Machine-learning estimates, not calculations

With ML-estimated r2SCAN+rVV10, we obtain for Im-3m Fe(110) on P4mm BaTiO3(210) (remark: this method failed a lab check: work of separation) a work of interfacial separation of 1.77 J/m2. With ML-estimated r2SCAN+rVV10, we obtain for a film of Cu3Sn(100) on RbF(100) (remark: this method failed a lab check: work of separation) a work of interfacial separation of 0.31 J/m2.